Machine-learning estimates, not calculations

- silicon, Co_i interstitial paired with a Co atom at an interstitial site: surrogate HSE06 complex binding energy for total charge +1 0.2 eV
- Ag, I(Ag) diffusing via V(Ag), fcc: ML-estimated r2SCAN migration barrier 0.65 eV